Surrogate-model predictions

rhombohedral GaGeTe (0001)/cubic InP (110) junction / estimated r²SCAN+rVV10 / interface separation energy 0.21 J/m2